| Formula | Symmetry | Method | Remark | Top optical phonon [cm-1] |
|---|---|---|---|---|
| Ba3Mg4Zn2P6 | P-42m | ML-DFT-r2SCAN | without LO-TO splitting | 352 |
| ZrSbO4 | C2/m | ML-r2SCANh | without LO-TO splitting | 799 |
| Ba2Zn(BO3)2 | C2/m | ML-r2SCAN+U | without LO-TO splitting | 1237 |
| Cs4Mg3F10 | Cmce | ML-DFT-r2SCAN | without LO-TO splitting | 530 |
| K2RhF5 | C2/m | ML-r2SCAN+U | without LO-TO splitting | 569 |
| La5Sc2MnV2O16 | P21/c | ML-r2SCAN+U | without LO-TO splitting | 727 |
| NaIn2AgGe2Se8 | C2/c | ML-r2SCAN+rVV10 | without LO-TO splitting | 293 |
| NaUV2In2ClO11 | P21/c | ML-DFT-r2SCAN | without LO-TO splitting | 975 |
| ZnRhTeO6 | P312 | ML-DFT-r2SCAN | without LO-TO splitting | 685 |
| TlErTe2 | R-3m | ML-r2SCAN+rVV10 | without LO-TO splitting | 141 |
| SbInTe2 | I-42d | ML-r2SCAN+rVV10 | without LO-TO splitting | 154 |
| Rb3Sc2I9 | R-3c | ML-r2SCAN+rVV10 | without LO-TO splitting | 241 |
| AlCr5S8 | Immm | ML-r2SCAN+rVV10 | without LO-TO splitting | 410 |
| Er2(Ir2O4)(HSbO3)2·4H2O | P-1 | ML-DFT-r2SCAN | without LO-TO splitting | 3775 |
| KCa2Mg2P3O12 | Pnnm | ML-DFT-r2SCAN | without LO-TO splitting | 1172 |
| InGeS3 | C2/m | ML-r2SCAN+rVV10 | without LO-TO splitting | 399 |
| Cs3NaLi2Cr3O12 | P31c | ML-DFT-r2SCAN | without LO-TO splitting | 984 |
| AlBN2 | I-42d | ML-DFT-r2SCAN | without LO-TO splitting | 979 |
| Sr3ZrO5 | C2 | ML-r2SCANh | without LO-TO splitting | 666 |
| LaSnF7 | P21/c | ML-DFT-r2SCAN | without LO-TO splitting | 621 |
| weberite-type Dy3TaO7 | C2221 | ML-DFT-r2SCAN | without LO-TO splitting | 889 |
| CuCsSe2 | Pnma | ML-r2SCAN+rVV10 | without LO-TO splitting | 281 |
| MnPd2TiO6 | R3 | ML-r2SCAN+U | without LO-TO splitting | 638 |
| BeGaBO4 | I212121 | ML-DFT-r2SCAN | without LO-TO splitting | 1027 |
| Ba3Pd2S | P63/mmc | ML-r2SCAN+rVV10 | without LO-TO splitting | 188 |
| BaNi(PO4)2 | C2/m | ML-r2SCAN+U | without LO-TO splitting | 1144 |
| BaBiO(BO3) | Amm2 | ML-DFT-r2SCAN | without LO-TO splitting | 1319 |
| Ti2GaMo2Se4S4 | R-3m | ML-r2SCAN+rVV10 | without LO-TO splitting | 414 |
| BaFe2SnSe4 | P3121 | ML-r2SCAN+rVV10 | without LO-TO splitting | 248 |
| BaHf15O31 | P1 | ML-DFT-r2SCAN | without LO-TO splitting | 791 |
| Pu(SO3)2 | P-1 | ML-DFT-r2SCAN | without LO-TO splitting | 1089 |
| Mn2TaGe | I4/mmm | ML-DFT-r2SCAN | without LO-TO splitting | 255 |